# Predictions of a model fitted to DFT for real and hypothetical materials (not simulated directly)

With ML-r2SCAN, we obtain for amorphous La45Ta38Hf17 oxide (remark: a learned potential made the glass) a total dielectric constant (electronic + ionic) of 21.2.

With ML-r2SCAN, we obtain for amorphous Nb60Hf40 oxide (remark: a learned potential made the glass) a total dielectric constant (electronic + ionic) of 20.4.

Calculations on amorphous Se₀.₅₂Al₀.₃₂As₀.₁₂Sb₀.₀₄ with ML-r2SCAN (remark: a learned potential made the glass) yield a total dielectric constant (electronic + ionic) of 10.8.

Calculations on amorphous Si₀.₄₇B₀.₄₃La₀.₁O₁.₇₃ with ML-r2SCAN (remark: a learned potential made the glass) yield a total dielectric constant (electronic + ionic) of 5.32.

With ML-r2SCAN, we obtain for amorphous silicon aluminum oxynitride (Si₀.₅₈Al₀.₄₂O₀.₅₅₁N₀.₈₂₆) (remark: a learned potential made the glass) a total dielectric constant (electronic + ionic) of 8.4.

Calculations on amorphous Hf₀.₉₁Al₀.₀₆Mg₀.₀₃O₁.₉₄ with ML-r2SCAN (remark: a learned potential made the glass) yield a total dielectric constant (electronic + ionic) of 18.5.

Calculations on amorphous Si₀.₄La₀.₂₄Nb₀.₂Ba₀.₁₆O₁.₈₂ with ML-r2SCAN (remark: a learned potential made the glass) yield a total dielectric constant (electronic + ionic) of 13.2.

Calculations on amorphous Al58Mg42 oxynitride with 29% N with ML-r2SCAN (remark: a learned potential made the glass) yield a total dielectric constant (electronic + ionic) of 9.6.

Calculations on amorphous Ta43La37Hf20 oxide with ML-r2SCAN (remark: a learned potential made the glass) yield a total dielectric constant (electronic + ionic) of 20.7.

With ML-r2SCAN, we obtain for amorphous Ga51W26Bi23 oxide (remark: a learned potential made the glass) a total dielectric constant (electronic + ionic) of 12.9.

Calculations on amorphous Se₀.₅₈S₀.₂₅Si₀.₁₇ with ML-r2SCAN (remark: a learned potential made the glass) yield a total dielectric constant (electronic + ionic) of 5.94.

With ML-r2SCAN, we obtain for amorphous Nb₀.₃₇Si₀.₃H₀.₂₆O₀.₀₇ (ρ = 1.880 g/cm³) (remark: a learned potential made the glass) a total dielectric constant (electronic + ionic) of 15.0.

With ML-r2SCAN, we obtain for amorphous Zn₀.₃₃Ti₀.₂₉Si₀.₂₇Mg₀.₁₁O₁.₅₆ (remark: a learned potential made the glass) a total dielectric constant (electronic + ionic) of 12.6.

Calculations on amorphous SnInOx (Sn:In = 66:34) with ML-r2SCAN (remark: a learned potential made the glass) yield a total dielectric constant (electronic + ionic) of 15.2.

With ML-r2SCAN, we obtain for amorphous silicon barium aluminum oxynitride (Si₀.₈₆Ba₀.₀₉Al₀.₀₅O₁.₅₄N₀.₂₃) (remark: a learned potential made the glass) a total dielectric constant (electronic + ionic) of 5.68.

With ML-r2SCAN, we obtain for amorphous Sb19La13Te26S42 (remark: a learned potential made the glass) a total dielectric constant (electronic + ionic) of 28.0.

Calculations on amorphous Se₀.₃₁Te₀.₃₁As₀.₂₄In₀.₁₄ with ML-r2SCAN (remark: a learned potential made the glass) yield a total dielectric constant (electronic + ionic) of 20.8.

With ML-r2SCAN, we obtain for amorphous Zn55Si25Zr13Ga7 oxide (remark: a learned potential made the glass) a total dielectric constant (electronic + ionic) of 11.4.

Calculations on amorphous aluminum boron oxynitride (Al₀.₅₇B₀.₄₃O₁.₀₉₁N₀.₂₇₃) with ML-r2SCAN (remark: a learned potential made the glass) yield a total dielectric constant (electronic + ionic) of 6.97.

With ML-r2SCAN, we obtain for amorphous In56Ge28Al8Zn8 oxide (remark: a learned potential made the glass) a total dielectric constant (electronic + ionic) of 13.1.

Calculations on amorphous S₀.₇₆Se₀.₁₅Al₀.₀₉ with ML-r2SCAN (remark: a learned potential made the glass) yield a total dielectric constant (electronic + ionic) of 5.57.

Calculations on amorphous Ag₀.₃₉Si₀.₃₄Ge₀.₂₇ with ML-r2SCAN (remark: a learned potential made the glass) yield a total dielectric constant (electronic + ionic) of 22.5.

With ML-r2SCAN, we obtain for amorphous Sn₀.₇₅Ta₀.₁₆In₀.₀₉O₂.₀₄ (remark: a learned potential made the glass) a total dielectric constant (electronic + ionic) of 15.4.

Calculations on amorphous Nb₀.₈₇Al₀.₁₃O₂.₃₇ with ML-r2SCAN (remark: a learned potential made the glass) yield a total dielectric constant (electronic + ionic) of 20.3.

With ML-r2SCAN, we obtain for amorphous As15Se16Sb13Te56 (remark: a learned potential made the glass) a total dielectric constant (electronic + ionic) of 31.7.

With ML-r2SCAN, we obtain for amorphous In79Sn12Hf9 oxide (remark: a learned potential made the glass) a total dielectric constant (electronic + ionic) of 16.6.

Calculations on amorphous zirconium aluminum oxynitride (Zr₀.₅₄Al₀.₄₆O₀.₇₀₈N₀.₇₀₈) with ML-r2SCAN (remark: a learned potential made the glass) yield a total dielectric constant (electronic + ionic) of 20.3.

Calculations on amorphous Ga37Ag37In26 oxide with ML-r2SCAN (remark: a learned potential made the glass) yield a total dielectric constant (electronic + ionic) of 14.7.

Calculations on amorphous Ta₀.₅₄Al₀.₄₆O₂.₀₄ with ML-r2SCAN (remark: a learned potential made the glass) yield a total dielectric constant (electronic + ionic) of 12.7.

With ML-r2SCAN, we obtain for amorphous Zr41Ti31Fe28 oxide (remark: a learned potential made the glass) a total dielectric constant (electronic + ionic) of 23.1.

Calculations on amorphous P₀.₇₃Hf₀.₁₅Y₀.₀₈Si₀.₀₄O₂.₃₃ with ML-r2SCAN (remark: a learned potential made the glass) yield a total dielectric constant (electronic + ionic) of 6.19.

Calculations on amorphous hafnium silicon aluminum oxynitride (Hf₀.₆₄Si₀.₂Al₀.₁₆O₀.₇₆₈N₀.₇₆₈) with ML-r2SCAN (remark: a learned potential made the glass) yield a total dielectric constant (electronic + ionic) of 18.3.